These calculated values have been blurred a little, so none is exact.

Modelling diffusion of the S(O)-V(O) complex in wurtzite BeO (q=+2) with approximate DFT-r2SCAN, one finds that the migration energy for two-dimensional diffusion in the (0 0 1) plane is 2.35 eV.
If approximate dielectric-dependent hybrid + spin-orbit coupling is used for the La₀.₅Bi₀.₅ScO₃/KTaO₃ heterojunction, pseudomorphic on La₀.₅Bi₀.₅ScO₃(001) (remark: this method failed a lab check: barrier for electrons), the resulting CBO (second layer − the first layer) is about -1.05 eV.
The approximate DFT-HSE06 number for the metastable (+/2+) thermodynamic transition level below the conduction band edge of F on O's site next to Hf on Al's site in θ-Al2O3 (C2/m) is about 1.5 eV.
Entry for substitutional Mn on the Ga site at the InAs/GaSb(001) interface (at a coverage of 1.33 × 10¹⁴ atoms cm⁻²): approximate DFT-HSE06 E_seg (relative to bulk GaSb) = 0.0 eV.
For a system consisting of the complex formed by C substituting for Ga and Sn substituting for Ga in GaN, the approximate DFT-r2SCAN binding energy of the complex (> 0 is attractive) for C(Ga) (q = +1) + Sn(Ga) (q = +1) → (C(Ga)–Sn(Ga)) (q = +2) is -0.4 eV.
With exchange and correlation described by approximate HSE06 + spin-orbit coupling, the CBO (second layer − the first layer) for the In₀.₂₅Al₀.₀₆₂₅Ga₀.₆₈₇₅Sb/GaSb heterojunction, pseudomorphic on GaSb(001) is -0.1 eV.
Question: For Fm-3m YSb(100) on F-43m AlSb(100) (remark: this method failed a lab check: a barrier's change between two metals on one substrate), what is the Φ_Bn in approximate r2SCAN+rVV10 with HSE06 band edges? Answer: 1.88 eV.
Here the diffusional activation energy for diffusion of the Au(Cu)-V(Cu) complex in Cu is given by approximate DFT-r2SCAN as about 1.9 eV.
In the case of the complex formed by Al substituting for Hf and N substituting for O in ferroelectric orthorhombic HfO₂, the E(d = 4.47 Å) − E(nearest pair) for q = -2 (lowest found) from approximate DFT-r2SCAN is -0.08 eV.
The energy required to form a vacancy that approximate DFT-r2SCAN assigns to diffusion of the Mo(Ti)-V(Ti) complex in hcp Ti is 2.28 eV.
What does approximate r2SCAN+rVV10 with HSE06 band edges give for the VBO (bottom layer − the top layer) of a MoTeSe/Mo₀.₂₅W₀.₇₅Se₂ van der Waals heterostructure (remark: this method failed a lab check: barrier for holes)? about 0.46 eV.
The work of separation for P63/mmc WSe2(0001) on R-3m CuInO2(11-20), according to approximate r2SCAN+rVV10, is about 1.05 J/m².
In this work, the energy of the highest saddle point for an impurity jump for diffusion of the Ca(Zn)-V(Zn) complex in OZn (q=-2) at the approximate DFT-HSE06 level is 0.3 eV.
Estimated 3D migration energy barrier E_m for Moᵢ migration in bixbyite O₃Y₂ (q=+2, unpaired electrons: 2) (remark: If the spin changes on the way, to 4 unpaired electrons, the barrier in r2SCAN could be as low as 2.21 eV; If the spin changes on the way, to 4 unpaired electrons, the barrier in HSE06 could be as low as 2.28 eV) (approximate DFT-HSE06): 3.03 eV.
